ML-r²SCAN+rVV10 predicts that the TaMnSe3 bilayer (remark: this method failed a lab check) has an ideal work of separation of 0.326 J m-2. ML-r²SCAN+rVV10 predicts that the Ti2SbS2 bilayer (remark: this method failed a lab check) has an ideal work of separation of 0.396 J m-2.